crystal, space group, system, method, result
Br4I2K2Pd, I4/mmm, at 300 K, ML-r2SCAN+rVV10, isotopically pure lattice thermal conductivity 0.45 W/(m K)
As4Li3Na9Se16, Pmn2_1, -, ML-r2SCAN, mean lattice thermal conductivity with one isotope of each element at 300 K by the Boltzmann equation in r2SCAN 0.40 W/(m K)